Throughout this document, values are a machine-learned model's estimates of what the named functional would produce, not calculations or measurements. Some random noise has been added.

Density functional theory with ML-predicted HSE06 puts the pairing energy (isolated neutral defects minus neutral pair, positive if bound) for the Ca_Si substitutional defect immediately neighbouring substitutional Sr on the Ge site in SiGe, ordered as zinc blende (the real alloy is random) at 2.3 eV.
With exchange and correlation described by ML-predicted HSE06, the defect-pair binding energy (all species neutral, positive for attraction) for the first-neighbour pair formed by Zr substituting for Si and the Re_Ge substitutional defect in SiGe is about 2.0 eV.
If ML-predicted HSE06 is used for a complex of a single P atom replacing Ge and the As-on-Ge substitution at nearest-neighbour separation in SiGe, ordered as zinc blende (the real alloy is random), the resulting complex binding energy (sum of the two neutral formation energies minus that of the neutral pair) is 0.39 eV.
Our ML-predicted HSE06 estimate of the stepwise interstitial binding energy for the Al2V complex in Ge with interstitial W attached (remark: all defects neutral) is 2.85 eV.
The entry for the 1NN complex of one C atom in an interstitial position with In at a site normally held by Si in Si (Fd-3m) (remark: all defects neutral) records the ML-predicted HSE06 pair binding energy as 1.0 eV.
We consider a monovacancy with one S and three Sb substituted in its first shell in Ge (Fd-3m) (remark: all defects neutral), for which the ML-predicted HSE06 total binding energy is 6.72 eV.
In ML-predicted HSE06, the neutral complex binding energy associated with the In-on-Ge substitution paired with Be occupying one Ge site at nearest-neighbour distance in SiGe, ordered as zinc blende (the real alloy is random) is about 0.4 eV.
The neutral-interstitial binding energy for the defect in germanium made by adding one Hf atom in an interstitial position to a monovacancy with two As substituted in its first shell, according to ML-predicted HSE06, is about 2.7 eV.
Question: For germanium containing an interstitial B atom attached to the vacancy-centred GaV cluster, what is the interstitial detachment energy (cost of moving the added interstitial far from the cluster, all species neutral) in ML-predicted HSE06? Answer: 5.60 eV.
The ML-predicted HSE06 value of the interstitial trapping energy (energy before capture minus energy after, neutral charge states throughout) for the Sc interstitial added to a vacancy whose nearest neighbours include four Zn in Si is 2.5 eV.
